La₃AuO₆ (No. 2) / ML-HSE06 / sub-bandgap reflectance: 0.124
Mn₂PtTe₆ (No. 162), (2-1-11) slab / ML-r2SCAN / mean in-plane tensile surface stress: 0.54 N/m
CaBO₃ (No. 146) / ML-r2SCAN / highest longitudinal piezoelectric coefficient g: 115 mV m/N
SZr₄Ti₅ (No. 123) / ML-r2SCAN / ħω_p (intraband, unscreened): 2.76 eV